Estimated by a model fitted to DFT

formula  functional  remark  interfacial work of separation [J m⁻²]
Pnma Nb2C(011) on I-42d CuAlS2(101)  ML-r2SCAN+rVV10  this method failed a lab check: work of separation  1.85
cubic GeTe(110)/cubic IrAs$_{3}$(110) junction  ML-r2SCAN+rVV10  -  1.31
hexagonal CoSn(10-10)/trigonal PtS$_{2}$(0001) junction  ML-r2SCAN+rVV10  this method failed a lab check: work of separation  1.27
tetragonal GeO$_{2}$(100)/orthorhombic Te$_{2}$SO$_{7}$(110) junction  ML-r2SCAN+rVV10  -  0.37
tetragonal NbRu(110)/cubic SrCl$_{2}$(111) junction  ML-r2SCAN+rVV10  this method failed a lab check: work of separation  0.75
hexagonal Nb$_{2}$GaC(0001)/hexagonal AlB$_{2}$(0001) junction  ML-r2SCAN+rVV10  -  6.86
CuZn(110)/Sr-terminated SrSnO$_{3}$(010) interface  ML-r2SCAN+rVV10  this method failed a lab check: a work of adhesion's change between two substrates  0.8
hexagonal Ta$_{4}$AlC$_{3}$(0001)/orthorhombic Rh$_{2}$O$_{3}$(001) junction  ML-r2SCAN+rVV10  this method failed a lab check: work of separation  4.96
cubic SiGe(110)/cubic SrN$_{2}$O$_{6}$(110) junction  ML-r2SCAN+rVV10  -  0.48
Fdd2 PdF4(010) on I-42d ZnCN2(100)  ML-r2SCAN+rVV10  -  1.08
rhombohedral SnSb$_{2}$Te$_{4}$(0001)/rhombohedral KLuS$_{2}$(10-14) junction  ML-r2SCAN+rVV10  -  0.36
hexagonal Ta$_{2}$AlC(0001)/cubic Na(110) junction  ML-r2SCAN+rVV10  -  1.68
hexagonal Cd(0001)/cubic PdGa(100) junction  ML-r2SCAN+rVV10  -  1.65
I4/mcm Ta2B(101) on I4/mmm Pt2Si(101)  ML-r2SCAN+rVV10  -  4.05
rhombohedral Ni$_{3}$Se$_{2}$(10-11)/trigonal Ni$_{2}$In$_{3}$(01-11) junction  ML-r2SCAN+rVV10  -  1.26
cubic Co$_{2}$FeAl(110)/cubic PrHg(100) junction  ML-r2SCAN+rVV10  -  3.16
P4/mmm MnPt(110) on P63/m Si3N4(10-10)  ML-r2SCAN+rVV10  this method failed a lab check: work of separation  2.6
cubic FeNi$_{3}$(100)/cubic TiW(100) [bcc (100)] junction  ML-r2SCAN+rVV10  -  4.79
hexagonal RhTe(10-10)/cubic BaSnO$_{3}$(110) junction  ML-r2SCAN+rVV10  this method failed a lab check: work of separation  0.76
cubic Ni$_{3}$Si(111)/cubic BN(111)A junction  ML-r2SCAN+rVV10  this method failed a lab check: work of separation  3.64
Ag(001)/TaN-terminated ε-TaN-structured TaN(11−21) interface  ML-r2SCAN+rVV10  this method has passed no lab check, and failed one on pairs that react  2
hexagonal C(0001)/hexagonal YCu$_{5}$(10-10) junction  ML-r2SCAN+rVV10  -  1.05
cubic Ag(100)/cubic Ir(110) junction  ML-r2SCAN+rVV10  -  3.22
Re(0001)/TiO2-terminated BaTiO$_{3}$(001) interface  ML-r2SCAN+rVV10  this method failed a lab check: a work of adhesion's change between two substrates  2.15